Estimates, from a fitted model

# ML-estimated characteristic Debye temperature [K]; ML-estimated total thermal conductivity [W/(m K)]; ML-estimated highest phonon frequency [cm⁻¹]
YRu2 is 263 13.8 270
CaCdSSr2Te3 is 211 0.91 240
LaPt3As is 207 9.9 230
Lu0.8Sc0.2MnSi is 358 3.28 370
Ti2Fe is 432 19.7 310
LaCu2Bi2Te2O4 is 216 3.37 470
Mg2ZrFe6Ge5 is 415 2.65 350
CuAgHgGeSe4 is 191 0.81 270
Ce2Al6Pt5 is 296 21.1 360
TlPd is 187 41.7 140
Na3GaAs2 (No. 14) is 252 1.63 270
NbReSi0.97Ge0.03 is 339 7.9 450
LiAl0.13Zn0.87 is 342 46.3 410
Sr0.6Zn0.4Ge3 (No. 139) is 288 8.4 240
FeI3 is 120 1.11 210
Hf2ZrSe is 247 10.7 240